compound & space group & method & remark & result \\
\hline
BiGaO8Sb2 & P4/mbm, #127 & ML-DFT-r2SCAN & - & rigidity modulus 89 GPa \\
amorphous gallium-hydrogen (60 at.% Ga and 40 at.% H, density 1.839 g/cm³) & - & ML-DFT-r2SCAN & a learned potential made the glass & ε(0) 14.6 \\
H6RuSr2 & Fm-3m, #225 & ML-r²SCAN, quasi-harmonic to first order & - & mean linear thermal expansion coefficient at room temperature from r2SCAN 17.0 ppm/K \\
amorphous La0.61Ti0.21Nb0.18Ox & - & ML-r²SCAN+rVV10 & a learned potential made the glass & Young's modulus 86 GPa \\
FeO6Se2 & P-1, #2 & ML-DFT-HSE06 & - & high-frequency relative permittivity 3.86 \\
In0.3125Ga0.6875As0.75Sb0.25/In0.25Al0.75As0.6875Sb0.3125 heterostructure, coherently strained to (001)-oriented In0.375Al0.625As & - & ML-HSE06+SOC & this method failed a lab check & Ev(In0.3125Ga0.6875As0.75Sb0.25) - Ev(In0.25Al0.75As0.6875Sb0.3125) 0.27 eV \\
amorphous Al0.5Sr0.28Ta0.22Ox & - & ML-r²SCAN+rVV10 & a learned potential made the glass & ΔEf -3.24 eV atom⁻¹ \\
GaN(10-10) [P63mc] with a TlInTe2(110) [I4/mcm] overlayer & - & ML-r²SCAN+rVV10 with HSE06 band edges & - & Ev(TlInTe2) - Ev(GaN) 1.40 eV \\